Compound	Symmetry	Case	Functional	Result
(131)-oriented Er6CdS5 surface	No. 12	-	ML-DFT (r2SCAN)	electron work function 2.7 eV
CaTa2	I4/mcm	Ca migration by the vacancy mechanism, charge: 2, path: the easiest	ML-r2SCAN+rVV10 on a learned potential's paths	migration energy barrier 0.5 eV
(100)-oriented Ca3Rh2Si2 surface	No. 57	-	ML-DFT (r2SCAN)	specific surface energy 1.0 J/m²
(111)-oriented La2GeS surface	No. 225	-	ML-DFT (r2SCAN)	electron work function 3.2 eV